Machine-learning estimates, not calculations

| compound | symmetry | case | method | result |
|---|---|---|---|---|
| Hf0.5Zr0.5O2 in hafnia's polar orthorhombic form, with Hf and Zr in alternate (001) planes | - | interstitially diffusing Ca in charge state +2 | ML-estimated HSE06 | migration barrier 2.1 eV |
| LiTaO3 | - | Pd_i with charge 0, rhombohedral | surrogate r2SCAN | kinetic barrier to long-range diffusion 0.69 eV |
| GaN | P63mc | Mn migration by the interstitial mechanism, wurtzite, charge +4 | ML-estimated HSE06 | migration energy 2 eV |
| BN | F-43m | migration of interstitial copper, zinc-blende, charge 0 | surrogate r2SCAN | activation energy for migration 0.6 eV |
| bixbyite In2O3 | - | mobile interstitial Bi in charge state +3 | surrogate r2SCAN | hopping barrier for long-range diffusion 1.64 eV |
| zinc-blende GaSb | - | interstitial vanadium diffusion, 2+ charge state | ML-estimated DFT (r2SCAN) | migration barrier 1.12 eV |
| Si3N4 | P63/m | -2 state of C on interstitial sites, β-phase | ML-HSE06 | activation energy for migration 1.07 eV |
| Pt | - | mobile interstitial F, fcc | ML-estimated r2SCAN | kinetic barrier to long-range diffusion 1.16 eV |
| wurtzite ZnO | - | Zr_Zn with a neighbouring V_Zn with charge 0 | ML-r2SCAN | kinetic barrier to long-range diffusion 1.47 eV |
| ZrO2 | P42/nmc | Ga_int in charge state +3, tetragonal | ML-predicted r2SCAN | migration enthalpy 2.04 eV |
| Ag | Fm-3m | Sn substituting Ag and migrating via a Ag vacancy, fcc | estimated r2SCAN | diffusion barrier 0.61 eV |
| SrTiO3 | - | interstitial As atom in the +5 charge state, tetragonal | ML-predicted r2SCAN | hopping barrier for long-range diffusion 1.81 eV |
| SiC | - | mobile interstitial N in charge state +2, 4H | ML-r2SCAN | hopping barrier for long-range diffusion 2.25 eV |
| MoS2 | P63/mmc | tantalum migration by the interstitial mechanism, bulk 2H, charge 0 | ML-predicted r2SCAN | migration enthalpy 1.57 eV |
| ZnSe | F-43m | interstitial W atoms in charge state +1, zinc-blende | surrogate HSE06 | rate-limiting migration barrier 0.95 eV |
| Ga2O3 | C2/m | interstitial As atom carrying total charge +1, β-phase | ML-r2SCAN | migration enthalpy 0.48 eV |
| Ru | P63/mmc | vacancy-mediated cadmium diffusion, hcp, on Ru's site, paired with a vacancy of Ru | ML-r2SCAN | migration barrier 2.44 eV |
| LaAlO3 | - | +3 state of interstitial As, rhombohedral | ML-estimated r2SCAN | migration barrier 2.02 eV |
| monoclinic HfO2 | - | mobile interstitial W, q = +6 | surrogate r2SCAN | migration barrier 2.46 eV |
| AlAs | F-43m | interstitial Si diffusion, zinc-blende, charge +2 | estimated r2SCAN | migration energy 1.02 eV |
| Si2N2O | Cmc21 | migration of interstitial Ge, orthorhombic, charge -2 | ML-estimated r2SCAN | energy barrier for diffusion (excluding formation) 1.03 eV |
| Si | - | N_Si with a neighbouring V_Si, q = +1, diamond-cubic | surrogate r2SCAN | migration barrier 2.81 eV |
| BAs | - | interstitial Hf atom carrying total charge +2, zinc-blende | ML-HSE06 | energy barrier for diffusion (excluding formation) 2.44 eV |
| Ta | Im-3m | Ta-site O with an adjacent Ta vacancy, bcc | estimated r2SCAN | energy barrier for diffusion (excluding formation) 1.04 eV |